Approximate values from a learned model for possibly hypothetical materials (not first-principles results):

Ir(001) on Ti-ended Ti3AlC2(0001) (312 MAX structure)
functional: ML-r2SCAN+rVV10
remark: this method failed a lab check
equilibrium wetting angle θeq: 21 degrees